Fdd2 Ba3P4(010) on P-3m1 HfS2(0001) was studied in ML-r2SCAN+rVV10 (remark: this method failed a lab check), where its work of separation equals 0.58 J/m².
Within ML-r2SCAN+rVV10, melt-quenched amorphous Ca₀.₅₂Zr₀.₃₆La₀.₁₂Ox (remark: a learned potential made the glass) is found to have a formation energy of -3.44 eV/atom.
cubic ZnS(111)A/tetragonal ZnF₂(110) was studied in ML-r2SCAN+rVV10 with HSE06 band edges, where its valence offset (film less substrate) equals 3.27 eV.
amorphous Al70Ta16Nb14 oxide was studied in ML-r2SCAN+rVV10 (remark: a learned potential made the glass), where its Young's modulus equals 134 GPa.
Within ML-r2SCAN with HSE06 band edges, S on N's site in SrHfN2 (space group R-3m) (remark: further charges may be stable) is found to have a transition level above valence band (+1/0) of 1.19 eV.
Within ML-r2SCAN+rVV10 with HSE06 band edges, Cr(110) in contact with β-silicon nitride-structured Si₃N₄(0001) is found to have an electron barrier of 3.53 eV.
A vanadium-on-Zn substitution in AgZnGaTe₃ (space group Cm, #8) (at the chemical potential limit most favorable to the defect) was studied in ML-r2SCAN+rVV10 with HSE06 band edges (remark: further charges may be stable), where its formation energy with Fermi level in mid gap equals 1.14 eV.
amorphous Si78W12Zr10 oxide was studied in ML-r2SCAN with HSE06's shift (remark: a learned potential made the glass; this method failed a lab check), where its predicted Tauc gap equals 4.93 eV.